{"formula": "bilayer LiTaCl6", "xc": "ML-r2SCAN+rVV10", "remark": "this method failed a lab check", "ideal work of separation [J m-2]": 0.212}